| Formula | Method | Remark | Energy of formation [eV/atom] |
|---|---|---|---|
| Sn0.5In0.22Ga0.18Zn0.1O1.7 glass | ML-r2SCAN+rVV10 | a learned potential made the glass | -1.79 |
| amorphous Ti96Na4 oxide | ML-r2SCAN+rVV10 | a learned potential made the glass | -3.27 |
| Fe0.85C0.07B0.05Te0.03 glass | ML-r2SCAN | a learned potential made the glass | 0.15 |
| O0.47Zr0.22Ni0.22Cr0.09 glass | ML-r2SCAN | a learned potential made the glass | -2.31 |